# Output of a DFT surrogate for known or invented materials

When a C substitutional on N in tetragonal CaBe2N2 (calcium beryllium nitride) (space group I4/mcm) is calculated with ML-r²SCAN with HSE06 band edges (remark: further charges may be stable), the E_CBM - E(0/1-) is 1.63 eV.